# ML estimates (not calculations)

Task: estimate the ML-r²SCAN+rVV10 result for the TiN(110)–monolayer GeS interface.
Answer: work per unit area to rigidly separate the interface 3.38 J m-2

Q: What does ML-r²SCAN+rVV10 with HSE06 band edges give for the MgSb2O6(100)/Cu2ZnSnS4(001) heterojunction?
A: The valence band step from Cu2ZnSnS4 to MgSb2O6 is -2.76 eV.